Estimates, from a fitted model

Columns: ML-estimated highest phonon frequency [THz]; ML-estimated θ_D [K]; ML-estimated volume per atom [Å^3]
Y5Si1.9Sb1.1: 9.0, 310, 25.4
Rb2BaLa4ZnO9: 18, 320, 17.43
C3H9BSbF3: 93, 210, 11.08
Rb3NdO3 (P6_3/m, hexagonal): 13, 210, 23.2
SrPFeF: 12, 370, 16.97
Sm2NCl3: 13, 240, 23.0
ZrLiSeN: 17, 400, 15.79
Cu2Dy5O12: 21, 380, 12.97
W2Ba3N6: 28, 250, 17.89
Sr3Sn4Se7: 4.9, 220, 28.7
TlMnCs2Cl5: 7.6, 150, 32.2
ZnN2: 50, 410, 12.82
Li4HfS4: 14, 330, 19.04
Li0.88Nb3O1.26N2.74: 21, 450, 10.77
ZnCd4Ru4S11: 12, 280, 19.00
SnMgNd2O6: 20, 470, 12.58